Machine-learning estimates, not calculations

Formula, Theory, Remark, Result
I-4 Ti3Ge(110) on I-42d SiO2(001), ML-predicted r2SCAN+rVV10, this method failed a lab check: work of separation, work per unit area to separate the interface into two free surfaces 2.72 J m⁻²
rhodium (001)/rock salt-type barium oxide (110) interface, ML-predicted r2SCAN+rVV10, this method failed a lab check: a work of adhesion's change between two substrates, reversible work per unit area to separate the interface into two free surfaces 1.55 J m⁻²